Estimates from a network trained on simulations for possibly hypothetical materials (not first-principles results)

- a-Y–Hf–O–N (22.2 at.% Y, 18.9 at.% Hf, 34.1 at.% O and 24.7 at.% N): ML-DFT-r2SCAN (remark: a learned potential made the glass) low-frequency dielectric constant 21.6
- magnesium aluminate (111) (Fd-3m) with a palladium disulfide (001) (Pbca) overlayer: ML-r2SCAN+rVV10 with HSE06 band edges valence-band offset (PdS2 minus MgAl2O4) 1.00 eV
- a-Si–La–B–Al–O–N (24.4 at.% Si, 6.2 at.% La, 4.3 at.% B, 3.9 at.% Al, 42.8 at.% O and 18.4 at.% N): ML-r2SCAN+rVV10 (remark: a learned potential made the glass) formation energy E_f -2.47 eV/atom
- trigonal MgZnCuNi5Rh [P3m1, No. 156], (10-10)-oriented surface: ML-DFT-r2SCAN work function 4.30 eV
- β-In0.25Al0.75GaO3/β-Ga1.25Al0.75O3 interface, coherently strained to (001)-oriented β-Al0.25Ga1.75O3: an ML model of a dielectric-dependent hybrid+SOC (remark: this method failed a lab check) valence-band offset (β-Al0.75In0.25GaO3 minus β-Al0.75Ga1.25O3) 0.03 eV
- CoGa(110) (Pm-3m) deposited on hafnium oxide (110) (Pca21): ML-r2SCAN+rVV10 with HSE06 band edges (remark: this method failed a lab check) n-type Schottky barrier 2.53 eV
- rhombohedral TiTaPO6 [R3, No. 146]: ML-r2SCAN+U (remark: without LO-TO splitting) top zone-centre optical mode 997 cm^-1
- orthorhombic strontium thiogallate (SrGa2S4) [Fddd, No. 70], Ga on the Sr site: ML-DFT-HSE06 (remark: further charges may be stable) (0/-) acceptor level above the valence band 1.65 eV
- terbium monotelluride (100) (Fm-3m) deposited on gold(III) oxide (100) (Fdd2): ML-r2SCAN+rVV10 with HSE06 band edges (remark: this method failed a lab check; 4f levels left out) n-type Schottky barrier 0.98 eV
- tetragonal Hf2CuAu3 [P4/nmm, No. 129], (101)-oriented surface: an ML model of the study of adsorption in HSE06+D4 (starting from r2SCAN's structures) energy of adsorption of chlorine from D4-corrected HSE06 -2.47 eV
- orthorhombic Sc3Mg4Ga2Pd2 [Immm, No. 71]: ML-DFT-r2SCAN plasma frequency ωp 3.33 eV
- orthorhombic osmium ditelluride (OsTe2) [Pnma, No. 62]: ML-DFT-r2SCAN (remark: without LO-TO splitting) top zone-centre optical mode 231 cm^-1
- Hf5Nb9Ag10 [I-4]: ML-DFT-r2SCAN room-temperature resistivity 60 μΩ·cm
- tetragonal Ir10Ba4Au16Ru10Al5 [I4/m, No. 87]: ML-DFT-r2SCAN bulk modulus 145 GPa
- wolframite nickel(II) tungstate: ML-DFT-r2SCAN effective mass of holes 3.6 m0
- nickel(111)/magnesium oxide (110) stack: ML-r2SCAN+rVV10 (remark: this method failed a lab check) work of separation W_sep 2.10 J m-2